# Surrogate-model predictions for possibly hypothetical materials (not simulated directly)

Formula  Symmetry  System  Functional  Remark  Result
AlGa2Au4Y  R-3m  (11-26) surface plane  ML-r2SCAN  -  surface energy γ 0.96 J/m²
Ir (111)/MgF2 (110)  -  -  ML-r2SCAN+rVV10 with HSE06 band edges  -  n-type Schottky barrier height 3.59 eV
Sb4O5Cl2  P21/c  (100) surface plane  ML-r2SCAN+rVV10  -  ionization energy 6.87 eV
BaCu2O2  I41/amd  -  ML-HSE06  -  εs 13.8
Ba2CaCdSn4F16  P21/c  -  ML-r2SCAN+U  -  bulk elastic modulus 30.7 GPa
Pb (111)/HfSiO4 (101)  -  -  ML-r2SCAN+rVV10 with HSE06 band edges  -  n-type Schottky barrier height 3.57 eV
InCdSbTe  R3m  -  ML-r2SCAN+rVV10, averaged at 300 K  -  ⟨mh*⟩ 0.37 m_0
La2Ag4SiAl3  P-4m2  -  ML-r2SCAN  -  formation energy per atom -0.38 eV atom⁻¹
BaWO4  I41/a  N on O's site  ML-r2SCAN with HSE06 band edges  further charges may be stable  E(1-/0) - E_VBM 2.65 eV
GaIr2B  P-3m1  -  ML-r2SCAN  -  estimated E_gap 0.00 eV
InSe monolayer on a Pt (111) electrode  -  -  ML-r2SCAN+rVV10 with HSE06 band edges  this method failed a lab check  n-type Schottky barrier height 0.65 eV
melt-quenched amorphous Si0.63Sc0.37Ox  -  -  ML-r2SCAN+rVV10  a learned potential made the glass  material density 2.79 g cm⁻³
melt-quenched amorphous Zr0.65Al0.25Ba0.1Ox  -  -  ML-r2SCAN  a learned potential made the glass  static dielectric constant ε0 18.5
Ca2SrH6  P4/mmm  -  ML-r2SCAN  -  effective mass of electrons 0.53 m_0
amorphous SiO2/Nb3Y interface  -  -  ML-r2SCAN  a learned potential made the glass; this method failed a lab check  eWF 3.32 eV
melt-quenched amorphous Hf0.81Zr0.11Nb0.08Ox  -  -  ML-r2SCAN with HSE06's shift  a learned potential made the glass; this method failed a lab check  estimated band gap energy by the Tauc method 4.58 eV